Learned estimates of DFT results.

formula & theory & remark & result \\
\hline
a-Ga0.8Nb0.2O1.7–Si interface & ML-r2SCAN with hybrid band edges & a learned potential made the glass; this method failed a lab check & barrier height for electrons going from Si to Ga0.8Nb0.2O1.7 0.13 eV \\
a-Ta0.9Si0.1O2.45–Si3Ge interface & ML-r2SCAN with hybrid band edges & a learned potential made the glass; this method failed a lab check & barrier height for electrons going from Si3Ge to Ta0.9Si0.1O2.45 0.82 eV \\
a-Ca0.8Al0.2O1.5–GaN interface & ML-r2SCAN with hybrid band edges & a learned potential made the glass; this method failed a lab check & barrier height for electrons going from GaN to Ca0.8Al0.2O1.5 1.67 eV \\
a-Si0.9In0.1O1.95–InGaAs2 interface & ML-r2SCAN with hybrid band edges & a learned potential made the glass; this method failed a lab check & barrier height for electrons going from InGaAs2 to Si0.9In0.1O1.95 3.48 eV \\
a-Zn0.9Hf0.1O1.1–4H-SiC interface & ML-r2SCAN with hybrid band edges & a learned potential made the glass; this method failed a lab check & barrier height for electrons going from 4H-SiC to Zn0.9Hf0.1O1.1 -1.62 eV \\
a-Zn0.7Y0.3O0.7N0.3–GaN interface & ML-r2SCAN with hybrid band edges & a learned potential made the glass; this method failed a lab check & barrier height for electrons going from GaN to Zn0.7Y0.3O0.7N0.3 -0.30 eV \\
a-Y0.7Hf0.3O1.65–3C-SiC interface & ML-r2SCAN with hybrid band edges & a learned potential made the glass; this method failed a lab check & barrier height for electrons going from 3C-SiC to Y0.7Hf0.3O1.65 2.73 eV \\
a-Tm0.7Al0.3O1.5–monolayer WSe2 interface & ML-r2SCAN with hybrid band edges & a learned potential made the glass; this method failed a lab check; 4f levels left out & barrier height for electrons going from WSe2 to Tm0.7Al0.3O1.5 2.38 eV \\
a-Sn0.9Ge0.1O1.22N0.52–GaN interface & ML-r2SCAN with hybrid band edges & a learned potential made the glass; this method failed a lab check & barrier height for electrons going from GaN to Sn0.9Ge0.1O1.22N0.52 -0.68 eV \\
a-Hf0.8Al0.2O1.38N0.35–InGaAs2 interface & ML-r2SCAN with hybrid band edges & a learned potential made the glass; this method failed a lab check & barrier height for electrons going from InGaAs2 to Hf0.8Al0.2O1.38N0.35 2.49 eV \\
a-Al0.6Ca0.4O1.11N0.12–monolayer MoS2 interface & ML-r2SCAN with hybrid band edges & a learned potential made the glass; this method failed a lab check & barrier height for electrons going from MoS2 to Al0.6Ca0.4O1.11N0.12 2.97 eV \\
a-Y0.9Al0.1S1.5–4H-SiC interface & ML-r2SCAN with hybrid band edges & a learned potential made the glass; this method failed a lab check & barrier height for electrons going from 4H-SiC to Y0.9Al0.1S1.5 0.01 eV \\
amorphous Si0.6Pr0.4O1.8 on 3C-SiC & ML-r2SCAN with hybrid band edges & a learned potential made the glass; this method failed a lab check; 4f levels left out & barrier height for electrons going from 3C-SiC to Si0.6Pr0.4O1.8 3.32 eV \\
a-Si0.9Ti0.1O1.22N0.52–GaN interface & ML-r2SCAN with hybrid band edges & a learned potential made the glass; this method failed a lab check & barrier height for electrons going from GaN to Si0.9Ti0.1O1.22N0.52 2.31 eV \\
a-ScO1.09N0.27–GaN interface & ML-r2SCAN with hybrid band edges & a learned potential made the glass; this method failed a lab check & barrier height for electrons going from GaN to Sc1O1.09N0.27 1.25 eV \\
a-Be0.8Ta0.2O1.11N0.12–4H-SiC interface & ML-r2SCAN with hybrid band edges & a learned potential made the glass; this method failed a lab check & barrier height for electrons going from 4H-SiC to Be0.8Ta0.2O1.11N0.12 0.79 eV \\